Task: estimate the ML-r2SCAN result for the a-HfO2/crystalline WVN2 interface (remark: a learned potential made the glass; this method failed a lab check).
Answer: effective work function (EWF) 3.91 eV

Q: What does ML-r2SCAN give for the a-Al2O3/CoPb interface, interfacial oxygen 2 nm⁻² (remark: a learned potential made the glass; this method failed a lab check)?
A: The effective work function (EWF) is 4.47 eV.

Q: What does ML-r2SCAN give for OsTa on amorphous Al2O3 with 2 O/nm² between them (remark: a learned potential made the glass; this method failed a lab check)?
A: The effective work function (EWF) is 4.26 eV.

Task: estimate the ML-r2SCAN result for the a-ZrO2/crystalline W3Ti interface, interfacial oxygen 4.5 nm⁻² (remark: a learned potential made the glass; this method failed a lab check).
Answer: effective work function (EWF) 3.98 eV

Q: What does ML-r2SCAN give for the a-HfSiO4/Lu3Ca interface, interfacial oxygen 2 nm⁻² (remark: a learned potential made the glass; this method failed a lab check)?
A: The effective work function (EWF) is 3.67 eV.

Task: estimate the ML-r2SCAN result for the a-HfSiO4/AgOs interface, interfacial oxygen 7 nm⁻² (remark: a learned potential made the glass; this method failed a lab check).
Answer: effective work function (EWF) 5.44 eV

Q: What does ML-r2SCAN give for crystalline WZr on amorphous HfSiO4 (remark: a learned potential made the glass; this method failed a lab check)?
A: The effective work function (EWF) is 3.97 eV.

Q: What does ML-r2SCAN give for TiRu on amorphous SiO2 (remark: a learned potential made the glass; this method failed a lab check)?
A: The effective work function (EWF) is 3.90 eV.

Task: estimate the ML-r2SCAN result for the a-HfO2/crystalline TaAlN2 interface (remark: a learned potential made the glass; this method failed a lab check).
Answer: effective work function (EWF) 3.94 eV

Q: What does ML-r2SCAN give for the a-Al2O3/largely disordered Ni3Sc interface (remark: a learned potential made the glass; this method failed a lab check)?
A: The effective work function (EWF) is 3.91 eV.

Task: estimate the ML-r2SCAN result for Cr3V on amorphous Al2O3 (remark: a learned potential made the glass; this method failed a lab check).
Answer: effective work function (EWF) 4.03 eV

Q: What does ML-r2SCAN give for crystalline AlC on amorphous ZrO2 (remark: a learned potential made the glass; this method failed a lab check)?
A: The effective work function (EWF) is 3.65 eV.

Task: estimate the ML-r2SCAN result for crystalline IrC on amorphous ZrO2 with 4.5 O/nm² between them (remark: a learned potential made the glass; this method failed a lab check).
Answer: effective work function (EWF) 4.82 eV

Q: What does ML-r2SCAN give for Sr3Mo on amorphous HfSiO4 (remark: a learned potential made the glass; this method failed a lab check)?
A: The effective work function (EWF) is 3.65 eV.

Q: What does ML-r2SCAN give for the a-HfSiO4/CoV interface, interfacial oxygen 4.5 nm⁻² (remark: a learned potential made the glass; this method failed a lab check)?
A: The effective work function (EWF) is 4.68 eV.

Q: What does ML-r2SCAN give for the a-SiO2/Cd3W interface (remark: a learned potential made the glass; this method failed a lab check)?
A: The effective work function (EWF) is 3.81 eV.

Task: estimate the ML-r2SCAN result for the a-HfO2/Nb3Mg interface, interfacial oxygen 2 nm⁻² (remark: a learned potential made the glass; this method failed a lab check).
Answer: effective work function (EWF) 3.54 eV

Task: estimate the ML-r2SCAN result for the a-SiO2/IrMo interface (remark: a learned potential made the glass; this method failed a lab check).
Answer: effective work function (EWF) 4.33 eV

Q: What does ML-r2SCAN give for the a-SiO2/crystalline TaMgN2 interface (remark: a learned potential made the glass; this method failed a lab check)?
A: The effective work function (EWF) is 3.51 eV.

Task: estimate the ML-r2SCAN result for the a-Al2O3/Hf3Mo interface, interfacial oxygen 4.5 nm⁻² (remark: a learned potential made the glass; this method failed a lab check).
Answer: effective work function (EWF) 3.62 eV

Q: What does ML-r2SCAN give for the a-HfO2/W3Cr interface, interfacial oxygen 4.5 nm⁻² (remark: a learned potential made the glass; this method failed a lab check)?
A: The effective work function (EWF) is 4.16 eV.

Q: What does ML-r2SCAN give for the a-Al2O3/Mo3Co interface (remark: a learned potential made the glass; this method failed a lab check)?
A: The effective work function (EWF) is 4.04 eV.

Q: What does ML-r2SCAN give for the a-HfO2/Ni3Sr interface (remark: a learned potential made the glass; this method failed a lab check)?
A: The effective work function (EWF) is 3.41 eV.

Task: estimate the ML-r2SCAN result for the a-Al2O3/Ti3Zr interface, interfacial oxygen 4.5 nm⁻² (remark: a learned potential made the glass; this method failed a lab check).
Answer: effective work function (EWF) 3.67 eV